Surrogate-model predictions

{"formula": "P6_3/mmc Os (10-10)/P-3m1 Ge2Sb2Te5 (0001)", "xc": "ML-predicted r²SCAN+rVV10", "remark": "this method failed a lab check: work of separation", "work of separation [J/m²]": 1.8}
{"formula": "P6_3/mmc Ti2GaC (0001)/Fm-3m CaF2 (110)", "xc": "ML-predicted r²SCAN+rVV10", "remark": "this method failed a lab check: work of separation", "work of separation [J/m²]": 1}
{"formula": "Immm RbO (011)/Pnnm FeSe2 (001)", "xc": "ML-predicted r²SCAN+rVV10", "work of separation [J/m²]": 0.5}
{"formula": "P6_3/mmc Ti2AlC (0001)/P6_3/mmc MoTe2 (0001)", "xc": "ML-predicted r²SCAN+rVV10", "remark": "this method failed a lab check: work of separation", "work of separation [J/m²]": 2.1}